Surrogate-model predictions for materials that may not exist (not simulated directly).

[ML-HSE06] Sr2MgTe3 in P-3m1, trigonal: ion-clamped dielectric constant = 6.02